ML-r2SCAN predicts that rhombohedral intermetallic Sc₄RhPd₂Al in R-3m has a Debye temperature of 330 K.